| Crystal | Symmetry | Method | Static dielectric constant |
|---|---|---|---|
| Nb4CaO11 | P21 | ML-r2SCAN | 66 |